Estimated by a model fitted to DFT

{"compound": "carbon", "space_group": "No. 227", "system": "(B_C + Pt_C) complex", "method": "estimated HSE06", "complex binding energy for (B_C-Pt_C)^2- from B_C^- + Pt_C^- (isolated defects minus complex) [eV]": -0.92}
{"compound": "monoclinic hafnium dioxide", "space_group": "No. 14", "system": "(Ag_Hf + Ti_Hf) complex", "method": "ML-HSE06", "remark": "shallow levels aren't counted", "acceptor ionization energy (0/-) [eV]": 0.84}
{"compound": "bulk 2H-tungsten(IV) selenide", "system": "Ca interstitial migration, q=+2", "method": "ML-r2SCAN", "migration barrier [eV]": 1.4}
{"compound": "zincblende aluminium arsenide", "system": "Ge interstitial migration, q=-2", "method": "surrogate HSE06", "migration barrier [eV]": 1.25}
{"compound": "rutile TiO2", "space_group": "P42/mnm", "system": "Ag on Ti's site next to Zr on Ti's site", "method": "ML-HSE06", "complex binding energy for (Ag_Ti-Zr_Ti)^3- from Ag_Ti^3- + Zr_Ti^0 (isolated defects minus complex) [eV]": -0.06}
{"compound": "θ-aluminium oxide", "system": "Ag interstitial migration, q=+2", "method": "ML-HSE06", "migration barrier [eV]": 0.48}
{"compound": "4H-SiC", "space_group": "P63mc", "system": "As on C's site next to interstitial Mn", "method": "ML-estimated HSE06", "complex binding energy for EF at the CBM (isolated defects minus complex) [eV]": 0.63}
{"compound": "rutile germanium oxide", "space_group": "No. 136", "system": "(Al_Ge + Be_Ge) complex", "method": "estimated HSE06", "complex binding energy for (Al_Ge-Be_Ge)^- from Al_Ge^- + Be_Ge^0 (isolated defects minus complex) [eV]": 0.4}
{"compound": "beta-Ga2O3", "space_group": "C2/m", "system": "S on O's site next to interstitial Cl", "method": "estimated HSE06", "complex binding energy for (S_O-Cl_i)^3+ from S_O^2+ + Cl_i^+ (isolated defects minus complex) [eV]": 0.02}
{"compound": "diamond-cubic germanium", "space_group": "No. 227", "system": "(Cl_i + N_i) complex", "method": "ML-estimated HSE06", "remark": "shallow levels aren't counted", "(2+/0) thermodynamic transition level above the valence band edge [eV]": 0.03}
{"compound": "monoclinic zirconium oxide", "system": "(Al_Zr + O_i) complex", "method": "ML-HSE06", "complex binding energy for (Al_Zr-O_i)^- from Al_Zr^- + O_i^0 (isolated defects minus complex) [eV]": 0.55}
{"compound": "zinc-blende InP", "space_group": "F-43m", "system": "Mg on In's site next to interstitial K", "method": "ML-estimated HSE06", "complex binding energy for EF at the VBM (isolated defects minus complex) [eV]": 0.42}
{"compound": "wurtzite zinc monoxide", "system": "(As_Zn + Ga_Zn) complex", "method": "surrogate HSE06", "complex binding energy for (As_Zn-Ga_Zn)^3+ from As_Zn^2+ + Ga_Zn^+ (isolated defects minus complex) [eV]": -0.91}
{"compound": "tetragonal strontium titanium oxide", "system": "(Ge_Ti + Sc_Ti) complex", "method": "ML-estimated HSE06", "complex binding energy for (Ge_Ti-Sc_Ti)^- from Ge_Ti^0 + Sc_Ti^- (isolated defects minus complex) [eV]": -0.14}
{"compound": "ordered Hf0.5Zr0.5O2", "space_group": "No. 7", "system": "(Li_Zr + Y_Zr) complex, an ordered alloy", "method": "surrogate HSE06", "complex binding energy for (Li_Zr-Y_Zr)^0 from Li_Zr^0 + Y_Zr^0 (isolated defects minus complex) [eV]": 1.13}
{"compound": "ceria (cerium(IV) oxide)", "system": "(Mg_Ce + Na_Ce) complex", "method": "ML-HSE06", "complex binding energy for (Mg_Ce-Na_Ce)^5- from Mg_Ce^2- + Na_Ce^3- (isolated defects minus complex) [eV]": -0.4}
{"compound": "2H-tungsten(IV) sulfide", "system": "(Li_W + Zr_W) complex", "method": "surrogate HSE06", "complex binding energy for (Li_W-Zr_W)^- from Li_W^0 + Zr_W^- (isolated defects minus complex) [eV]": 1.05}
{"compound": "GaN", "space_group": "P63mc", "system": "Y migration by the interstitial mechanism, wurtzite, charge +1", "method": "ML-r2SCAN", "migration barrier [eV]": 1.58}
{"compound": "fluorite-type calcium difluoride", "system": "Ge interstitial migration, q=0", "method": "ML-estimated HSE06", "migration barrier [eV]": 0.75}
{"compound": "wurtzite beryllium monoxide", "system": "O-vacancy-assisted migration of O-site Se, q=0", "method": "estimated r2SCAN", "migration barrier [eV]": 5.27}
{"compound": "GaAs", "space_group": "F-43m", "system": "Cr migration by the interstitial mechanism, zinc-blende, charge 0", "method": "surrogate r2SCAN", "migration barrier [eV]": 0.6}
{"compound": "orthorhombic nickel monosilicide", "system": "Ni-vacancy-assisted migration of Ni-site P", "method": "estimated r2SCAN", "migration barrier [eV]": 2.13}
{"compound": "zircon-type ZrSiO4", "system": "(Mg_Si + Zr_O) complex", "method": "ML-predicted HSE06", "complex binding energy for (Mg_Si-Zr_O)^2+ from Mg_Si^2- + Zr_O^4+ (isolated defects minus complex) [eV]": 4.22}
{"compound": "InGaZnO4", "space_group": "P2/m", "system": "Hf on In's site next to Si on Ga's site, an ordered alloy", "method": "estimated HSE06", "complex binding energy for EF at the CBM (isolated defects minus complex) [eV]": -0.13}
{"compound": "diamond cubic elemental silicon", "space_group": "No. 227", "system": "(Sb_Si + Co_i) complex", "method": "surrogate HSE06", "remark": "shallow levels aren't counted", "(2+/+) thermodynamic transition level above the valence band edge [eV]": 0.74}
{"compound": "cubic yttrium(III) oxide", "system": "(S_O + Y_i) complex", "method": "ML-HSE06", "remark": "shallow levels aren't counted", "(7+/5+) thermodynamic transition level above the valence band edge [eV]": 0.25}
{"compound": "molybdenite (molybdenum(IV) sulfide)", "space_group": "No. 194", "system": "(Mg_Mo + Ta_Mo) complex", "method": "surrogate HSE06", "complex binding energy for neutral defects (isolated defects minus complex) [eV]": 0.4}
{"compound": "BAs", "space_group": "F-43m", "system": "Ca migration by the vacancy mechanism, zinc-blende, on B's site, paired with a vacancy of B, charge -4", "method": "ML-estimated HSE06", "migration barrier [eV]": 3.92}
{"compound": "zincblende zinc telluride", "system": "P interstitial migration, q=+1", "method": "surrogate HSE06", "migration barrier [eV]": 0.67}
{"compound": "α-quartz silicon(IV) oxide", "system": "(Cd_Si + Ga_Si) complex", "method": "ML-predicted HSE06", "remark": "shallow levels aren't counted", "(-/2-) thermodynamic transition level above the valence band edge [eV]": 2.93}
{"compound": "hafnium(IV) silicate", "space_group": "No. 141", "system": "(Ga_Hf + P_Si) complex", "method": "ML-predicted HSE06", "remark": "shallow levels aren't counted", "(+/0) thermodynamic transition level above the valence band edge [eV]": 0.34}
{"compound": "hexagonal boron nitride", "system": "(N_B + Na_i) complex", "method": "ML-HSE06", "complex binding energy for EF at the VBM (isolated defects minus complex) [eV]": -1.26}